ML-r²SCAN gives a-P66B29W5 (remark: a learned potential made the glass) a density of 4.29 g/cm³.

ML-r²SCAN gives amorphous Fe49Co39P12 alloy (remark: a learned potential made the glass) a density of 7.79 g/cm³.

ML-r2SCAN+rVV10 predicts that a-Se57Si33Te10 (remark: a learned potential made the glass) has a density of 3.41 g/cm³.

ML-r2SCAN+rVV10 gives amorphous Sb87Hf13 oxide (remark: a learned potential made the glass) a density of 6.09 g/cm³.

ML-r2SCAN+rVV10 gives amorphous W51Mo42La7 oxide (remark: a learned potential made the glass) a density of 5.14 g/cm³.

ML-r2SCAN+rVV10 gives amorphous Hf94Ni6 oxide (remark: a learned potential made the glass) a density of 9.45 g/cm³.

ML-r2SCAN+rVV10 gives a-Hf0.54Zr0.23Si0.23O0.98N0.68 (remark: a learned potential made the glass) a density of 7.45 g/cm³.

ML-r2SCAN+rVV10 gives amorphous Y77Zr16Se7 oxide (remark: a learned potential made the glass) a density of 5.22 g/cm³.

ML-r2SCAN+rVV10 gives amorphous In92Sn6Ga2 oxide (remark: a learned potential made the glass) a density of 6.86 g/cm³.

ML-r2SCAN+rVV10 predicts that a-S89Te9Ag2 (remark: a learned potential made the glass) has a density of 2.56 g/cm³.

ML-r2SCAN+rVV10 predicts that a-Te34Se33As26Hf7 (remark: a learned potential made the glass) has a density of 5.21 g/cm³.

ML-r2SCAN+rVV10 gives a-Sb36Ge31Se17S16 (remark: a learned potential made the glass) a density of 5.05 g/cm³.

ML-r2SCAN+rVV10 predicts that amorphous Si66Al34 oxynitride with 39% N (remark: a learned potential made the glass) has a density of 2.83 g/cm³.

ML-r2SCAN+rVV10 predicts that amorphous Hf92O8 oxide (remark: a learned potential made the glass) has a density of 9.38 g/cm³.

ML-r2SCAN+rVV10 gives a-Al0.71Si0.29O1.28N0.24 (remark: a learned potential made the glass) a density of 2.97 g/cm³.

ML-r2SCAN+rVV10 gives amorphous Si64Al36 oxynitride with 26% N (remark: a learned potential made the glass) a density of 2.75 g/cm³.